Predictions of a model fitted to DFT for possibly hypothetical materials (not simulated directly):

According to ML-r2SCAN+rVV10, Ni₃B (010) with an YB₆ (110) overlayer has a ΔΦ (YB₆ relative to Ni₃B) of 0.19 eV.

At the ML-r2SCAN+rVV10 level, Fm-3m Pd(111) on Cmcm TaB(111), fit 3 shows a ΔΦ (Pd relative to TaB) of 0.92 eV.

At the ML-r2SCAN+rVV10 level, LaMg₃ (111) with a Co₂Si (101) overlayer shows a ΔΦ (Co₂Si relative to LaMg₃) of 1.76 eV.

According to ML-r2SCAN+rVV10, YbPd (111) with a Pt (111) overlayer, fit 3 has a ΔΦ (Pt relative to YbPd) of 2.18 eV.